These calculated values have been blurred a little, so none is exact.

The approximate r²SCAN+rVV10 with HSE06 band edges hole barrier from the lower sheet into the upper for a vertical Bi<sub>2</sub>Se<sub>3</sub>/WS<sub>2</sub> heterostructure of monolayers (remark: this method failed a lab check: barrier for holes) is about 0.4 eV.
With the approximate HSE06 functional, the binding energy (positive if they attract) (between neutral defects) for Zr on Si's site next to interstitial Li in α-quartz SiO2 (P3221) works out to 1.11 eV.
Property: segregation energy (from the interior of Si0.75Ge0.25); system: gallium occupying Ge or Si lattice sites at the interface of Si<sub>0.75</sub>Ge<sub>0.25</sub> on (001)-oriented silicon (areal density 0.84 × 10¹⁴ cm⁻²) (remark: the alloy is an ordered stand-in); approximate r²SCAN value: 0.0 eV.
Approximate HSE06+SOC | Sb for Si in plane 2 (site 4, with 4 Si as neighbours) at a contact of amorphous Pt0.50Si0.50 on Si, sample 2 | segregation energy from the bulk | -1.00 eV
The value we adopt for the approximate HSE06 segregation energy (from the interior of In0.5Ga0.5As) of substitutional Sc on the Ga or In site at the In<sub>0.5</sub>Ga<sub>0.5</sub>As/InP(001) heterointerface (areal density 1.43 × 10¹⁴ cm⁻²) is about -0.19 eV.
In this work, the transition level above valence band (+1/0) for Sc on Ga's site next to a vacancy of N in wurtzite GaN (P63mc) at the approximate HSE06 level is 2.5 eV.
At the approximate HSE06 level, the binding energy (positive if they attract) (between neutral defects) for the Ti<sub>Hf</sub>–O<sub>i</sub> pair in ferroelectric orthorhombic hafnia is about -0.1 eV.
In the case of the Zn<sub>0.875</sub>Cd<sub>0.125</sub>S/ZnS<sub>0.875</sub>Se<sub>0.125</sub> interface, strained to ZnS<sub>0.875</sub>Se<sub>0.125</sub> (001), the hole barrier from the first layer into the second from approximate HSE06+SOC is -0.32 eV.
In approximate r²SCAN+rVV10 with HSE06 band edges, the conduction offset (film less substrate) associated with HfS<sub>2</sub>(0001) grown on rhombohedral Al<sub>2</sub>O<sub>3</sub>(0001) is about -5.66 eV.
